Surrogate-model predictions

According to estimated r2SCAN+rVV10, B2 TiTc(110) on tetragonal AlInAs$_2$(100) [zincblende (110)] (remark: this method failed a lab check: work of separation) has a work of separation of 2.56 J m-2.
At the estimated r2SCAN+rVV10 level, hexagonal Hf$_5$Ge$_3$(0001) on hexagonal terbium(0001) shows a work of separation of 3.05 J m-2.
According to estimated r2SCAN+rVV10, tetragonal dititanium nitride (110) on cubic Sr$_3$SnO(110) has a work of separation of 1.71 J m-2.
At the estimated r2SCAN+rVV10 level, cubic TiRu(111) on cubic ceria(111) (remark: this method failed a lab check: work of separation) shows a work of separation of 2.51 J m-2.
At the estimated r2SCAN+rVV10 level, cubic calcium sulfide (100) on rhombohedral NaErS$_2$(10$\bar{1}$4) shows a work of separation of 1.16 J m-2.
At the estimated r2SCAN+rVV10 level, orthorhombic Fe$_3$Al$_2$Si$_4$(010) on zinc-blende aluminum antimonide (110) (remark: this method failed a lab check: work of separation) shows a work of separation of 1.69 J m-2.
According to estimated r2SCAN+rVV10, tetragonal zirconium trialuminide (101) on rock-salt lithium iodide (110) (remark: this method failed a lab check: work of separation) has a work of separation of 0.44 J m-2.
At the estimated r2SCAN+rVV10 level, fcc aluminum(110) on cubic trimolybdenum silicide (110) shows a work of separation of 4.67 J m-2.
According to estimated r2SCAN+rVV10, P63mc MoN(10-11) on Pnma PdGe(011) has a work of separation of 2.26 J m-2.
According to estimated r2SCAN+rVV10, a calcium(111)/zirconia(100) (polar orthorhombic hafnia type) stack (remark: this method failed a lab check: a work of adhesion's change between two substrates) has a work of separation of 1.68 J m-2.
According to estimated r2SCAN+rVV10, hexagonal Zr$_5$Si$_3$(0001) on hexagonal SrIn$_2$P$_2$(0001) (remark: this method failed a lab check: work of separation) has a work of separation of 2.47 J m-2.
At the estimated r2SCAN+rVV10 level, 413 MAX phase AlTi$_4$N$_3$(0001) on α2-Ti$_3$Al(0001) shows a work of separation of 5.08 J m-2.